Learned estimates of DFT results for possibly hypothetical materials (not calculations):

With ML-r2SCAN, we obtain for amorphous SiO2/HfO2 with an oxide layer of 50% Mg and 50% Sn, at 3.6×10¹⁴ cations/cm² (remark: a learned potential made the glass; this method failed a lab check; the HfO2 is largely crystalline) a ΔVth of -0.164 V.